Output of a DFT surrogate for possibly hypothetical materials (not calculations)

Cmce P(010) on R-3m NaLuS2(10-14), fit 2; ML-r2SCAN+rVV10 (remark: this method failed a lab check); interface separation energy 0.36 J m⁻²
Ti2Fe3Ag4 (P-3m1); ML-r2SCAN, quasi-harmonic to first order; mean linear thermal expansion coefficient at room temperature from r2SCAN 15.1 10⁻⁶/K
C14H19NO (P21); ML-r2SCAN+rVV10; E_form -0.13 eV atom⁻¹
R3m GeTe(11-20) on Fdd2 Ba3P4(010); ML-r2SCAN+rVV10 (remark: this method failed a lab check); interface separation energy 0.75 J m⁻²
PbMgS2 (R-3m); ML-DFT (r2SCAN); incompressibility 66 GPa
C7H19IN2 (P21); ML-r2SCAN+rVV10; me* 1.55 m₀
Ca2HgAsN (I-42d); ML-DFT (r2SCAN); incompressibility 65 GPa
MgBeSeS (P3m1), (01-12) face; ML-r2SCAN+rVV10; surface energy per unit area 0.60 J m⁻²
glassy Hf0.5Si0.31Al0.19O1.556N0.233; ML-DFT (r2SCAN) (remark: a learned potential made the glass); dielectric constant κ (static) 12.4
Ti12Mo4Se24S7O (P3m1); ML-r2SCAN+rVV10 (remark: without LO-TO splitting); highest optical phonon frequency at Γ 459 1/cm
OsRh2Ir3 (Cmmm), (021) face; ML-DFT (r2SCAN); surface energy per unit area 3.02 J m⁻²
AgCu2SbS4 (I-42m), oxygen atom occupying a sulfur lattice site (OS); ML-r2SCAN with HSE06 band edges (remark: further charges may be stable); ε(0/-) − Ev 0.77 eV
AlVO4 (Cc); ML-DFT (r2SCAN); Tr(κL)/3 of the isotopically pure material at room temperature (BTE, r2SCAN functional) 3.5 W/mK
NaSi (C2/c), boron atom occupying a silicon lattice site (BSi), at the chemical potential limit most favorable to the defect; ML-r2SCAN with HSE06 band edges (remark: further charges may be stable); formation energy with the Fermi level at midgap 1.92 eV
Sr4Y3F17 (P1); ML-DFT (r2SCAN); static dielectric constant ε0 9.7
Y2Pt3InSi4 (P-4m2); ML-DFT (r2SCAN); shear modulus of elasticity 48.5 GPa
Cs2Co3FeTe4 (P1), antimony atom occupying a tellurium lattice site (SbTe); ML-r2SCAN+rVV10 with HSE06 band edges (remark: further charges may be stable); ε(0/-) − Ev 0.56 eV
Er2LuC2 (R-3); ML-DFT (r2SCAN); shear modulus of elasticity 51 GPa
Sr3Y10Ag3Te2S12 (Pmc21); ML-hybrid DFT (HSE06); predicted E_gap 0.00 eV
Fe3Si(111)/SiO2(001) [I-42d] stack; ML-r2SCAN+rVV10 with HSE06 band edges (remark: this method failed a lab check); Ec − EF at the interface 3.24 eV
Ba3V2O8(0001)/tetragonal ZrO2(001) interface, coincidence cell 2; ML-r2SCAN+rVV10 (remark: this method failed a lab check); interface separation energy 0.47 J m⁻²
Fe4Ge5OsO18 (P63mc); ML-r2SCANh; E_form -1.67 eV atom⁻¹
interface of InxGa1−xAs (x = 0.125) with Al0.125Ga0.875As0.5625Sb0.4375 on GaAs(110); ML-HSE06 + SOC (remark: this method failed a lab check); CBO (Al0.125Ga0.875As0.5625Sb0.4375 − In0.125Ga0.875As) 0.23 eV
Sr4Sc2In6Si3 (P63/mmc), (20-23) surface; ML-DFT (r2SCAN); work function 3.37 eV
AgLaOS(001)/HfS2(0001) heterostructure; ML-r2SCAN+rVV10 with HSE06 band edges; VBO (AgLaOS − HfS2) 1.22 eV
pyrite-type MgO2; ML-DFT (r2SCAN); electronic contribution to the dielectric constant from r2SCAN 2.86
amorphous Al60La22Y13Zr5 oxide; ML-r2SCAN+rVV10 (remark: a learned potential made the glass); E_form -3.47 eV atom⁻¹
Sr2NF (Fd-3m); ML-DFT (r2SCAN); static dielectric constant ε0 20.8
1L-MoSSe (Se side down)/Ru(0001); ML-r2SCAN+rVV10; work per unit area to rigidly separate the interface 1.45 J m⁻²
crystalline Os on top of amorphous HfSiO4, with 4.5 interfacial O atoms per nm²; ML-DFT (r2SCAN) (remark: a learned potential made the glass); unrelaxed Wad 0.82 J m⁻²
KPtPaS3 (Cmcm), potassium interstitial (K_i); ML-r2SCAN with HSE06 band edges (remark: further charges may be stable); ε(+/0) − Ev 1.37 eV
SrO(100)/Bi2Te2S(0001) heterostructure; ML-r2SCAN+rVV10 with HSE06 band edges; VBO (SrO − Bi2Te2S) -0.05 eV